Surrogate-model predictions

According to surrogate r2SCAN+rVV10, I4/mcm Mo2B(001) on Fm-3m LuS(100) has a work of separation of 2.53 J/m^2.
At the surrogate r2SCAN+rVV10 level, rock-salt LiH(100) covered by marcasite-type CuSe2(101) (remark: this method failed a lab check: work of separation) shows a work of separation of 0.51 J/m^2.
According to surrogate r2SCAN+rVV10, tetragonal Mo2B(101) covered by fcc Pt(100) has a work of separation of 5.66 J/m^2.
According to surrogate r2SCAN+rVV10, cubic AuZn(110) covered by kagome CoSn(20-21) has a work of separation of 2.04 J/m^2.
At the surrogate r2SCAN+rVV10 level, cubic LaSe(100) covered by B2 ErMg(100) shows a work of separation of 1.33 J/m^2.
According to surrogate r2SCAN+rVV10, cubic Lu2O3(110) covered by cubic Dy2O3(110) has a work of separation of 2.9 J/m^2.
At the surrogate r2SCAN+rVV10 level, orthorhombic Sr3GeO(001) covered by half-Heusler LiAlSi(110) shows a work of separation of 0.83 J/m^2.
According to surrogate r2SCAN+rVV10, tetragonal AlInP2(112) [zincblende (110)] covered by orthorhombic CoB(110) (remark: this method failed a lab check: work of separation) has a work of separation of 2.92 J/m^2.